Estimates, from a fitted model

# ML-estimated coefficient of linear thermal expansion [10⁻⁶/K]; ML-estimated polycrystalline bulk modulus [GPa]
AlInO₃, 6.6 210
KSrAlF6, 19 49
Ba0.01Ca0.99O3Si, 10 100
La₂.₈₈Nd₀.₁₂Ni₂O₆.₉₅ (Cmcm, no. 63), 13 150
dibromine trioxide, 42 17
H₆NO₄Ta, 21 32
TaSb, 7.6 140
Zn₀.₀₅Co₀.₉₅O, 13 180
cerium monocarbide, 9 90